# Values estimated by a neural network for possibly hypothetical materials (not calculations)

formula; symmetry; functional; formation energy [eV/atom]
OIn3; Cmcm; ML-DFT-r2SCAN; -0.7